Estimates for ideal, clean interfaces

{"compound": "VIr3(100) [Pm-3m] on top of KSmS2(10-14) [R-3m]", "method": "surrogate r2SCAN+rVV10", "remark": "this method failed a lab check: work of separation", "work per unit area to separate the interface into two free surfaces [J m-2]": 1.9}